Surrogate-model predictions

At the ML-r2SCAN level, interstitial Ru, q = +2 in bulk hexagonal BN shows a kinetic barrier to long-range diffusion of 0.81 eV.
According to ML-HSE06, one Bi atom in place of a host Si atom in the first coordination shell of the B_C substitutional defect in 4H-SiC (remark: shallow levels aren't counted) has a thermodynamic charge transition level (+1/0) from the valence band of 0.24 eV.
At the estimated HSE06 level, the 1NN complex of interstitial O with substitutional Re on the Si site in β-Si3N4 shows a binding energy (positive if they attract) (Re_Si(-1) + O_i(-2) → Re_Si–O_i(-3)) of -0.12 eV.
At the estimated HSE06 level, B on Zr's site next to interstitial Cr in HfZrO4 [Pc] (an ordered alloy) shows a binding energy (positive if they attract) (B_Zr(-1) + Cr_i(-2) → B_Zr–Cr_i(-3)) of 1.28 eV.
At the ML-HSE06 level, C occupying one O site paired with the Sn monovacancy at nearest-neighbour distance in tetragonal SnO shows a binding energy at E_F = the conduction band's bottom of 1.82 eV.
At the estimated HSE06 level, the Ge vacancy beside a Li_Ge substitution in rutile GeO2 shows a binding energy of the complex formed via Li_Ge(-1) + v_Ge(0) → Li_Ge–v_Ge(-1) of 1.85 eV.
According to ML-HSE06, a nearest-neighbor pair of a vacancy on the zirconium site and scandium at a zirconium site in monoclinic ZrO2 [P21/c] has a binding energy (positive if they attract) (Fermi level at mid-gap) of -0.57 eV.
At the ML-HSE06 level, the Zn_Sc-Zr_Sc pair in bixbyite Sc2O3 shows a stabilization energy of the pair in Zn_Sc(-1) + Zr_Sc(+1) → Zn_Sc–Zr_Sc(0) of 0.44 eV.